Compound  Functional  Remark  Φ_Bn [eV]
1T'-MoTe2 (001)/CaS (100) interface, coincidence cell 2  ML-r2SCAN+rVV10 with HSE06 band edges  this method failed a lab check  2.5
Tm (10-10)/Na3P (0001) interface  ML-r2SCAN+rVV10 with HSE06 band edges  this method failed a lab check; 4f levels left out  -0.3
hexagonal NbN (10-10)/NaI (100) interface  ML-r2SCAN+rVV10 with HSE06 band edges  this method failed a lab check  3.8
MnPt (101)/Bi4Si3O12 (100) interface  ML-r2SCAN+rVV10 with HSE06 band edges  this method failed a lab check  2.5
YAg (111)/MgF2 (101) interface, coincidence cell 2  ML-r2SCAN+rVV10 with HSE06 band edges  this method failed a lab check  2.0
YGa2 (10-11)/BPO4 (100) interface  ML-r2SCAN+rVV10 with HSE06 band edges  this method failed a lab check  2.4
Fe2B (101)/cubic C (110) interface  ML-r2SCAN+rVV10 with HSE06 band edges  this method failed a lab check  4.2
NiSi2 (111)/GaBO3 (10-14) interface  ML-r2SCAN+rVV10 with HSE06 band edges  this method failed a lab check  1.6
WC (11-20)/hexagonal MoS2 (0001) interface  ML-r2SCAN+rVV10 with HSE06 band edges  this method failed a lab check  0.5
Ti (10-10)/trigonal La2O3 (0001) interface  ML-r2SCAN+rVV10 with HSE06 band edges  this method failed a lab check  1.1
Ta3Al2C (110)/hexagonal GaN (10-10) interface  ML-r2SCAN+rVV10 with HSE06 band edges  this method failed a lab check  0.9
Imm2 Cu2SnTe3(010) on Pnma Zr3N4(100)  ML-r2SCAN+rVV10 with HSE06 band edges  this method failed a lab check  0.4
NdSb (100)/hexagonal MoTe2 (0001) interface  ML-r2SCAN+rVV10 with HSE06 band edges  this method failed a lab check; 4f levels left out  0.3
C2/m Nb6C5(11-1) on Fm-3m YN(100)  ML-r2SCAN+rVV10 with HSE06 band edges  this method failed a lab check  -0.2
WP2 (111)/Si (111) interface  ML-r2SCAN+rVV10 with HSE06 band edges  this method failed a lab check  0.5
ThGe (100)/hexagonal BN (0001) interface  ML-r2SCAN+rVV10 with HSE06 band edges  this method failed a lab check  2.3
Im-3m W(110) on Pca21 CoAsS(010)  ML-r2SCAN+rVV10 with HSE06 band edges  this method failed a lab check  0.7
P42/mnm TaO2(100) on Pna21 CdP2(010), fit 3  ML-r2SCAN+rVV10 with HSE06 band edges  this method failed a lab check  1.2
Ag (110)/AlAs (100) interface, coincidence cell 2  ML-r2SCAN+rVV10 with HSE06 band edges  this method failed a lab check  1.1
monoclinic MoO2 (10-1)/Bi2O2Te (112) interface  ML-r2SCAN+rVV10 with HSE06 band edges  this method failed a lab check  -0.2
PrPt2 (111)/SiS2 (100) interface  ML-r2SCAN+rVV10 with HSE06 band edges  this method failed a lab check; 4f levels left out  1.4
Ti3SiC2 (0001)/InAs (111)A interface  ML-r2SCAN+rVV10 with HSE06 band edges  this method failed a lab check  -0.2
Au (100)/ThS2 (100) interface  ML-r2SCAN+rVV10 with HSE06 band edges  this method failed a lab check  0.0
V2B3 (111)/SrMg2As2 (0001) interface  ML-r2SCAN+rVV10 with HSE06 band edges  this method failed a lab check  0.7